A fitted model's guesses for real and hypothetical materials (not first-principles results).

compound  symmetry  method  r²SCAN energy gap with spin-orbit interaction [eV]
Pb3S2O8  #166  ML-r2SCAN+SOC  3.67
Na6SrF8  #148  ML-r2SCAN+SOC  7.00
ordered K0.25Rb1.75NiSe2  #2  ML-r2SCAN+SOC  0.68
AgPS3F6  P21/c  ML-r2SCAN+SOC  2.48
Na2BaPa2O7  #139  ML-r2SCAN+SOC  3.10
LiHV2O6  #15  ML-r2SCAN+SOC  3.24
K(NH3)NH2  #62  ML-r2SCAN+SOC  2.99
BaBeB4O8  #186  ML-r2SCAN+SOC  7.19